Values estimated by a neural network for known or invented materials.

We ran ML-r2SCAN on Ca2IrSi (P21/m) and found that its cohesive energy with spin-orbit coupling is 4.4 eV/atom. When LaAg₂Pt₉ (#166) is calculated with ML-r2SCAN, the cohesive energy with spin-orbit coupling is 5.1 eV/atom. We ran ML-r2SCAN on MgTaO₂ (#123) and found that its cohesive energy with spin-orbit coupling is 6.1 eV/atom. We ran ML-r2SCAN on HfRh4Zn2Si (P4/mmm) and found that its cohesive energy with spin-orbit coupling is 5.2 eV/atom. We ran ML-r2SCAN on Ti₈PdBi₂ (#65) and found that its cohesive energy with spin-orbit coupling is 4.2 eV/atom. When Sc₃Ga₂Bi₂W₈C₈ (#163) is calculated with ML-r2SCAN, the cohesive energy with spin-orbit coupling is 6.5 eV/atom. We ran ML-r2SCAN on Ni₂Pt₈Cu (#12) and found that its cohesive energy with spin-orbit coupling is 5.0 eV/atom. When MgPt2AlGe (P4/nmm) is calculated with ML-r2SCAN, the cohesive energy with spin-orbit coupling is 4.6 eV/atom.